Learned estimates of DFT results for possibly hypothetical materials (not calculations)

formula & symmetry & system & theory & remark & result \\
\hline
TaReAuAl & F$\bar{4}$3m & - & ML-DFT-r2SCAN & - & shear modulus 60 GPa \\
Dy$_{2}$Si$_{2}$O$_{7}$ & P$\bar{1}$ & (1$\bar{1}$4) surface plane & ML-DFT-r2SCAN & 4f levels left out & ionization potential 6.88 eV \\
film of RuO$_{2}$ on 4H-SiC(000$\bar{1}$) & - & - & ML-r2SCAN with HSE06 band edges & this method failed a lab check & n-SBH 1.96 eV \\
K7O2AtCl2 & I4/mmm & - & ML-DFT-HSE06 & - & estimated VBM–CBM gap 2.19 eV \\
LaAg$_{3}$Pd$_{3}$F$_{12}$ & R$\bar{3}$ & - & ML-DFT-r2SCAN & - & bulk modulus B$_{0}$ 69 GPa \\
Sb(0001) in contact with AlF$_{3}$(10$\bar{1}$0) & - & - & ML-r2SCAN+rVV10 & this method failed a lab check & ideal work of separation 0.19 J m-2 \\
SrGaInSe$_{4}$ & P4/nbm & neutral Sr monovacancy (VSr), Sr-rich conditions & ML-r2SCAN+rVV10 & - & energy of formation 7.37 eV \\
Y2SbO5 & P21/m & - & ML-DFT-HSE06 & - & estimated VBM–CBM gap 2.77 eV \\
amorphous Al54Si32B14 oxide & - & - & ML-r2SCAN with HSE06's shift & a learned potential made the glass; this method failed a lab check & estimated Tauc optical gap 6.34 eV \\
K$_{3}$Y$_{2}$BiSe$_{6}$ & Pm & - & ML-DFT-HSE06 & - & estimated VBM–CBM gap 2.85 eV \\
C7H6Bi4S & Amm2 & - & ML-r2SCAN+rVV10 & - & formation energy per atom 0.03 eV atom⁻¹ \\
Zr$_{4}$C$_{3}$Sn & P6$_{3}$/mmc & (10$\bar{1}$2) surface plane & ML-DFT-r2SCAN & - & work function Φ 3.30 eV \\
glassy (La$_{2}$O$_{3}$)$_{0.299}$(SiO$_{2}$)$_{0.571}$(WO$_{3}$)$_{0.13}$ & - & - & ML-r2SCAN+rVV10 & a learned potential made the glass & modulus of elasticity 69 GPa \\
Be$_{2}$B$_{2}$O$_{5}$ & Cm & - & ML-DFT-r2SCAN & - & average electron effective mass 0.67 m₀ \\
Sr$_{5}$NiSe$_{4}$ & I4/mmm & - & ML-r2SCAN+rVV10 & - & average electron effective mass 0.66 m₀ \\
Ba$_{2}$LiCaCdSb$_{3}$ & Ibam & - & ML-r2SCAN and r2SCAN+rVV10 & - & ε(0) 18.4 \\
Mg2SnP2 & P-3m1 & (0001) surface & ML-r2SCAN+rVV10 & - & surface energy 0.54 J m-2 \\
Mg3Be4Te7 & P63 & (10-11) surface & ML-r2SCAN+rVV10 & - & surface energy 0.56 J m-2 \\
Li2As7Te12 & P-3m1 & - & ML-DFT-r2SCAN & - & bulk modulus B$_{0}$ 26.9 GPa \\
I-42d CuAlSe2(110) on P42/mnm GeO2(110) & - & - & ML-r2SCAN+rVV10 with HSE06 band edges & - & VBM of the film relative to the substrate 2.87 eV \\
In$_{2}$Ga$_{2}$O$_{3}$(AsO$_{4}$)$_{2}$ & Cm & - & ML-DFT-r2SCAN & - & ε$_{∞}$ (r2SCAN) 3.51 \\
bilayer PdPTe & - & - & ML-r2SCAN+rVV10 & this method failed a lab check & W$_{sep}$ 0.450 J m-2 \\
Rh$_{2}$HfSn & P6$_{3}$/mmc & - & ML-DFT-r2SCAN & - & Drude plasma frequency 4.33 eV \\
film of MgAu on 3C-SiC(110) & - & - & ML-DFT-r2SCAN & - & interfacial energy 2.27 J m-2 \\